According to ML-r²SCAN, Sr<sub>2</sub>CaC<sub>2</sub>O<sub>7</sub> in Cm has a phonon free energy F<sub>ph</sub>(600 K) of -28 meV/atom. At the ML-r2SCAN+rVV10 level, Ba<sub>2</sub>SiTe<sub>2</sub>S<sub>2</sub> in P2<sub>1</sub>/m shows a phonon free energy F<sub>ph</sub>(600 K) of -187 meV/atom. According to ML-r2SCAN+rVV10, WMo<sub>3</sub>Se<sub>4</sub>S<sub>4</sub> in P-6m2 has a phonon free energy F<sub>ph</sub>(600 K) of -97 meV/atom. At the ML-r2SCAN+U level, Cr2VMoO6 in R3 shows a phonon free energy F<sub>ph</sub>(600 K) of -19 meV/atom. According to ML-r2SCAN+rVV10, Cu<sub>2</sub>HgMgTe<sub>4</sub> in I-42m has a phonon free energy F<sub>ph</sub>(600 K) of -227 meV/atom. At the ML-r²SCAN level, Lu<sub>2</sub>O<sub>2</sub>Se in P-3m1 shows a phonon free energy F<sub>ph</sub>(600 K) of -105 meV/atom. According to ML-r2SCAN+rVV10, CaLaAuTe<sub>3</sub> in Pnma has a phonon free energy F<sub>ph</sub>(600 K) of -247 meV/atom. At the ML-r²SCAN level, CuHgO<sub>2</sub> in R-3m shows a phonon free energy F<sub>ph</sub>(600 K) of -105 meV/atom. At the ML-r2SCAN+U level, MoHf<sub>2</sub>O<sub>6</sub> in P-31m shows a phonon free energy F<sub>ph</sub>(600 K) of -45 meV/atom. According to ML-r²SCAN, CsNdO<sub>2</sub> in P6<sub>3</sub>/mmc has a phonon free energy F<sub>ph</sub>(600 K) of -139 meV/atom. According to ML-r2SCAN+U, K4SrCrI6F6 in P-1 has a phonon free energy F<sub>ph</sub>(600 K) of -202 meV/atom. According to ML-r²SCAN, Li2CeMg2N4 in R32 has a phonon free energy F<sub>ph</sub>(600 K) of -32 meV/atom.